cubic Sr$_2$Sn (Fm$\bar{3}$m) (at T = 300 K) was studied in ML-r2SCAN meta-GGA, where its k$_L$ (no isotope scattering) equals 3.5 W m-1 K-1.

Within ML-r2SCAN meta-GGA, orthorhombic Ca$_2$Ge$_2$BiNO$_{10}$ (Cmcm) (at T = 300 K) is found to have a k$_L$ (no isotope scattering) of 2.09 W m-1 K-1.

Within ML-r2SCAN meta-GGA, rhombohedral LiInTi$_2$O$_6$ (R32) (temperature: 300) is found to have a directionally averaged lattice thermal conductivity κ$_l$ at 300 K for a monoisotopic composition (Peierls–Boltzmann equation, r2SCAN) of 4.3 W m-1 K-1.

Within ML-r²SCAN+rVV10, tetragonal ordered Al$_2$GeSe$_{0.0625}$S$_{0.9375}$ (P$\bar{4}$) is found to have a directionally averaged lattice thermal conductivity κ$_l$ at 300 K for a monoisotopic composition (Peierls–Boltzmann equation, r2SCAN) of 14.0 W m-1 K-1.

Within ML-r2SCAN meta-GGA, triclinic ordered Mg$_{0.5}$Zn$_{0.5}$GeAs$_2$ (P1) (at T = 300 K) is found to have a k$_L$ (no isotope scattering) of 13.5 W m-1 K-1.

trigonal H$_8$C$_{12}$IN$_7$O$_{12}$ (P$\bar{3}$) (at T = 300 K) was studied in ML-r²SCAN+rVV10, where its k$_L$ (no isotope scattering) equals 1.54 W m-1 K-1.

monoclinic AgSe (P2$_1$/c) (at T = 300 K) was studied in ML-r2SCAN meta-GGA, where its k$_L$ (no isotope scattering) equals 0.72 W m-1 K-1.

Within ML-r2SCAN meta-GGA, tetragonal La$_4$Cu$_4$O$_4$SeS$_3$ (P4mm) is found to have a directionally averaged lattice thermal conductivity κ$_l$ at 300 K for a monoisotopic composition (Peierls–Boltzmann equation, r2SCAN) of 1.92 W m-1 K-1.

Within ML-r2SCAN meta-GGA, tetragonal germanium disulphide (GeS$_2$) (I4$_1$22) (temperature: 300) is found to have a directionally averaged lattice thermal conductivity κ$_l$ at 300 K for a monoisotopic composition (Peierls–Boltzmann equation, r2SCAN) of 1.94 W m-1 K-1.

orthorhombic FeCrO$_3$ (Pnma) (at T = 300 K) was studied in ML-r²SCAN+U, where its k$_L$ (no isotope scattering) equals 9.7 W m-1 K-1.

Within ML-r2SCAN meta-GGA, AlTlO3 (R-3c) (at 300 K) is found to have a k$_L$ (no isotope scattering) of 7.0 W m-1 K-1.

Within ML-r2SCAN meta-GGA, hexagonal ordered ZnSi$_{0.5}$Ge$_{0.5}$WO$_6$ (P$\bar{6}$m2) (at T = 300 K) is found to have a k$_L$ (no isotope scattering) of 4.8 W m-1 K-1.

MgCu2Sn6S10 (C2) (at 300 K) was studied in ML-r2SCAN meta-GGA, where its k$_L$ (no isotope scattering) equals 0.93 W m-1 K-1.

Within ML-r²SCAN+rVV10, monoclinic NaAlGe$_2$N$_4$ (C2/m) (temperature: 300) is found to have a directionally averaged lattice thermal conductivity κ$_l$ at 300 K for a monoisotopic composition (Peierls–Boltzmann equation, r2SCAN) of 42 W m-1 K-1.

tetragonal Zn$_2$Ta$_2$VO$_8$ (P4$_2$/mnm) (at T = 300 K) was studied in ML-r²SCAN+U, where its k$_L$ (no isotope scattering) equals 4.7 W m-1 K-1.

cubic Cu$_3$NbTe$_4$ (P$\bar{4}$3m) was studied in ML-r²SCAN+rVV10, where its directionally averaged lattice thermal conductivity κ$_l$ at 300 K for a monoisotopic composition (Peierls–Boltzmann equation, r2SCAN) equals 5.7 W m-1 K-1.

Within ML-r2SCAN meta-GGA, triclinic AgNbWO$_6$ (P1) (at T = 300 K) is found to have a k$_L$ (no isotope scattering) of 2.06 W m-1 K-1.

triclinic C$_6$H$_6$CdN$_4$ (P$\bar{1}$) (at T = 300 K) was studied in ML-r²SCAN+rVV10, where its k$_L$ (no isotope scattering) equals 1.18 W m-1 K-1.

BaAu3GaS4 (P21/c) (at 300 K) was studied in ML-r2SCAN meta-GGA, where its k$_L$ (no isotope scattering) equals 0.65 W m-1 K-1.

Within ML-r2SCAN meta-GGA, tetragonal magnesium difluoride (MgF$_2$) (P4$_2$/mnm) is found to have a directionally averaged lattice thermal conductivity κ$_l$ at 300 K for a monoisotopic composition (Peierls–Boltzmann equation, r2SCAN) of 23.6 W m-1 K-1.

Within ML-r2SCAN meta-GGA, triclinic Sr$_9$ZnGeTeO$_{27}$ (P$\bar{1}$) (temperature: 300) is found to have a directionally averaged lattice thermal conductivity κ$_l$ at 300 K for a monoisotopic composition (Peierls–Boltzmann equation, r2SCAN) of 1.41 W m-1 K-1.

trigonal bismuth orthoniobate (BiNbO$_4$) (P$\bar{3}$) (at T = 300 K) was studied in ML-r²SCAN+rVV10, where its k$_L$ (no isotope scattering) equals 1.84 W m-1 K-1.

monoclinic LuGa$_3$O$_6$ (C2/c) (at T = 300 K) was studied in ML-r2SCAN meta-GGA, where its k$_L$ (no isotope scattering) equals 6.9 W m-1 K-1.

Within ML-r2SCAN meta-GGA, monoclinic lithium gadolinium double tungstate (LiGdW$_2$O$_8$) (P2/c) (at T = 300 K) is found to have a k$_L$ (no isotope scattering) of 1.91 W m-1 K-1.

hexagonal YGaO$_3$ (P6$_3$cm) (temperature: 300) was studied in ML-r2SCAN meta-GGA, where its directionally averaged lattice thermal conductivity κ$_l$ at 300 K for a monoisotopic composition (Peierls–Boltzmann equation, r2SCAN) equals 11.4 W m-1 K-1.

LaBO3 (Cm) (at 300 K) was studied in ML-r2SCAN meta-GGA, where its k$_L$ (no isotope scattering) equals 2.54 W m-1 K-1.

Within ML-r²SCAN+rVV10, monoclinic SbPSe$_3$ (P2$_1$/c) (temperature: 300) is found to have a directionally averaged lattice thermal conductivity κ$_l$ at 300 K for a monoisotopic composition (Peierls–Boltzmann equation, r2SCAN) of 1.14 W m-1 K-1.

Within ML-r²SCAN+U, hexagonal Cd$_2$Hf$_3$O$_8$ (P6$_3$mc) (at T = 300 K) is found to have a k$_L$ (no isotope scattering) of 5.0 W m-1 K-1.

Within ML-r2SCAN meta-GGA, cubic copper niobium sulfide (Cu$_3$NbS$_4$) (P$\bar{4}$3m) is found to have a directionally averaged lattice thermal conductivity κ$_l$ at 300 K for a monoisotopic composition (Peierls–Boltzmann equation, r2SCAN) of 4.9 W m-1 K-1.

orthorhombic Rb$_2$K$_2$ZrPo$_4$ (P2$_1$2$_1$2$_1$) (temperature: 300) was studied in ML-r²SCAN+rVV10, where its directionally averaged lattice thermal conductivity κ$_l$ at 300 K for a monoisotopic composition (Peierls–Boltzmann equation, r2SCAN) equals 0.250 W m-1 K-1.

Within ML-r2SCAN meta-GGA, triclinic AgZrF$_6$ (P$\bar{1}$) (at T = 300 K) is found to have a k$_L$ (no isotope scattering) of 1.53 W m-1 K-1.

orthorhombic SrCaMgC$_3$O$_9$ (Pnma) (at T = 300 K) was studied in ML-r2SCAN meta-GGA, where its k$_L$ (no isotope scattering) equals 1.60 W m-1 K-1.